Estimated by a model fitted to DFT

4H-SiC, nearest-neighbor pair of a Na_i interstitial and substitutional Zn on the C sublattice; ML-HSE06; pair binding energy (Zn_C(-1) + Na_i(+1) → Zn_C–Na_i(0)): 1.06 eV
β-Si3N4, Mg on Si's site next to interstitial K; estimated HSE06; complex binding energy with E_F at the conduction band's bottom: -0.21 eV
bixbyite Y2O3, nearest-neighbour pair of a vacancy left by a missing Y atom and As at a site normally held by O; estimated HSE06; pair binding energy (As_O(+4) + v_Y(0) → As_O–v_Y(+4)): 7.05 eV
ZnSe, C_Se bound to a nearest-neighbour Se vacancy carrying total charge -2, zinc-blende; estimated HSE06; migration enthalpy: 2.41 eV